Output of a DFT surrogate:

We ran ML-r²SCAN+rVV10 on LiMo3Si6 (I4mm) and found that its compression modulus is 181 GPa.
We ran ML-r²SCAN+rVV10 on Cl6GdNa3 (R-3) and found that its compression modulus is 23.0 GPa.
We ran ML-r²SCAN+rVV10 on Be5H4N4O2 (P-1) and found that its compression modulus is 73 GPa.
When CuIn3La2Ru4 (P-4m2) is calculated with ML-r2SCAN meta-GGA, the compression modulus is 110 GPa.
We ran ML-r²SCAN+rVV10 on SbSnTi (Fddd) and found that its compression modulus is 94 GPa.
When LiSrVO4 (Cmcm) is calculated with ML-r²SCAN+rVV10, the compression modulus is 86 GPa.
When ScGeCuSi2 (I-4m2) is calculated with ML-r2SCAN meta-GGA, the compression modulus is 106 GPa.
When Mn6NiO13SSn (P1) is calculated with ML-r²SCAN+U, the compression modulus is 112 GPa.